Estimated by a model fitted to DFT

| formula | space group | case | theory | remark | result |
|---|---|---|---|---|---|
| monoclinic HfO2 | P2_1/c | N_i–B_Hf center | ML-predicted HSE06 | shallow levels aren't counted | (+4/+2) transition level above the valence band 0.6 eV |
| α-quartz SiO2 | P3_221 | vanadium interstitial paired with Hf replacing Si | estimated HSE06 | shallow levels aren't counted | (+1/0) donor level above the valence band 5.27 eV |